Approximate values from a learned model:

[ML-GGA-PBEsol] LaZr₂Zn₇Pd₂Ru [No. 166]: electrical resistivity at 300 K = 66 μΩ·cm
[ML-r²SCAN] Ba₂La₁₃ [No. 2], paired Ba-on-La and La-on-Ba antisites, charge: 0: energy required to interchange two atoms on nearby lattice sites = -0.19 eV
[ML-r²SCAN] NbCoRhIr [No. 47]: plasma energy = 4.51 eV
[ML-r2SCAN+rVV10] Bi₂Se₃ monolayer contacted by WSi₂(110): unrelaxed W_sep = 1.46 J m-2
[ML-r²SCAN] MgZrZn (001) surface [No. 99]: work function φ = 3.37 eV
[ML-r²SCAN] NaCa₂Ga₂N₂H [No. 139]: shear modulus = 43.5 GPa
[ML-r²SCAN] Zr₃SrTe [No. 63], neutral strontium monovacancy, Sr-rich: formation energy = 1.81 eV
[ML-r2SCAN+rVV10] I4/mmm Nd2O2Te(103) on Pmc21 InGaN2(010) [wurtzite (10-10)] (remark: this method failed a lab check): separation work = 1.38 J m-2
[ML-r²SCAN] interface between CaTa and a-Al₂O₃ (remark: a learned potential made the glass): rigid work of separation = 2.62 J m-2
[ML-r2SCAN with HSE06's shift] amorphous Ta74Nb15Al11 oxide (remark: a learned potential made the glass; this method failed a lab check): estimated E_Tauc = 4.51 eV
[ML-r2SCAN+rVV10] Ag2PbGeBr6 [R3]: electron band mass = 0.96 m₀
[ML-r²SCAN] amorphous SiO₂/HfO₂ gate stack with 75% Ta–25% Bi oxide dipole layer (remark: a learned potential made the glass; this method failed a lab check; the HfO2 is largely crystalline): ΔVt = -0.369 V
[ML-r²SCAN] MgIrZn4 [P6/mmm]: plasma energy = 5.75 eV
[ML-r2SCAN with HSE06 band edges] α-Ga₂O₃(0001) with a Nb₃Pb overlayer (remark: this method failed a lab check): n-type SBH = 0.73 eV
[ML-DD-r2SCANH with spin-orbit coupling] Ag2B2SeS3 [C2]: estimated band gap = 3.01 eV
[ML-r²SCAN] Mg₃Sb₂ [No. 142], paired Mg-on-Sb and Sb-on-Mg antisites, charge: 0: energy required to interchange two atoms on nearby lattice sites = 3.58 eV